Estimates, from a fitted model

Columns: ML-estimated highest Raman-active frequency [cm⁻¹]; ML-estimated incompressibility [GPa]; ML-estimated formation enthalpy per atom [eV atom⁻¹]; ML-estimated polycrystalline shear modulus [GPa]
K2In2Pt (P-3m1) 200 26.1 -0.38 12.3
H2ReCl6 1600 11.0 -0.70 6.0
CrSb2O4 740 53 -1.73 29.5
Si3Mo3P3Pd3Ru2 500 200 -0.55 85
Ce2.85Bi0.15I5C 400 24.5 -1.51 12.3
Sr2Fe0.3Co0.7Mo0.91O6 810 142 -2.53 58
Sr2NiSeO6 780 133 -2.12 48.0
Zn0.52Co2.48O4 680 228 -1.40 80